Properties predicted by machine learning for known or invented materials.

When tetragonal TiRh₂Zn (space group P4/mmm, no. 123) is calculated with ML-r2SCAN, the absorptive part ε2 of the interband dielectric function averaged from 800 to 2500 nm is 32.5. We ran ML-r2SCAN on trigonal Cs₃KHg₂F₉ (space group P3̄m1, no. 164) and found that its absorptive part ε2 of the interband dielectric function averaged from 800 to 2500 nm is 0.1. When Y8PtBi4S3 (space group R-3m) is calculated with ML-r2SCAN+rVV10, the absorptive part ε2 of the interband dielectric function averaged from 800 to 2500 nm is 17.6. We ran ML-r2SCAN on orthorhombic Cu₃Ag₂Al₈ (space group Cmmm, no. 65) and found that its absorptive part ε2 of the interband dielectric function averaged from 800 to 2500 nm is 25.0. We ran ML-r2SCAN on trigonal Y₃GeSe₂ (space group P3̄m1, no. 164) and found that its absorptive part ε2 of the interband dielectric function averaged from 800 to 2500 nm is 5.6. When orthorhombic Nb₆Ti₅Al (space group Immm, no. 71) is calculated with ML-r2SCAN, the absorptive part ε2 of the interband dielectric function averaged from 800 to 2500 nm is 59.7. We ran ML-r2SCAN on rhombohedral Sc₂InC (space group R3̄m, no. 166) and found that its absorptive part ε2 of the interband dielectric function averaged from 800 to 2500 nm is 20.2. We ran ML-r2SCAN on hexagonal LaRh₃PtB (space group P6/mmm, no. 191) and found that its absorptive part ε2 of the interband dielectric function averaged from 800 to 2500 nm is 39.9. When triclinic Ba₁₀SrBi₂Pd₁₂Pt₂ (space group P1, no. 1) is calculated with ML-r2SCAN, the absorptive part ε2 of the interband dielectric function averaged from 800 to 2500 nm is 22.1. We ran ML-r2SCAN on Sr2In2B3Pd7 (space group I4/m) and found that its absorptive part ε2 of the interband dielectric function averaged from 800 to 2500 nm is 34.4. When rhombohedral Mn₅AlSnAs₂P (space group R3̄m, no. 166) is calculated with ML-r2SCAN, the absorptive part ε2 of the interband dielectric function averaged from 800 to 2500 nm is 32.9. We ran ML-r2SCAN on cubic CaPdIn (space group P2₁3, no. 198) and found that its absorptive part ε2 of the interband dielectric function averaged from 800 to 2500 nm is 32.6. When Ba4Ni4N (space group I4/mmm) is calculated with ML-r2SCAN, the absorptive part ε2 of the interband dielectric function averaged from 800 to 2500 nm is 19.1. When monoclinic Ti₄Rh₂In₅ (space group P2/m, no. 10) is calculated with ML-r2SCAN, the absorptive part ε2 of the interband dielectric function averaged from 800 to 2500 nm is 43.9. We ran ML-r2SCAN on monoclinic Ca₂Sc₇Al₄In₄ (space group P2/m, no. 10) and found that its absorptive part ε2 of the interband dielectric function averaged from 800 to 2500 nm is 34.9. When rhombohedral RhS₂Br₁₂ (space group R3̄m, no. 166) is calculated with ML-r2SCAN+rVV10, the absorptive part ε2 of the interband dielectric function averaged from 800 to 2500 nm is 1.2.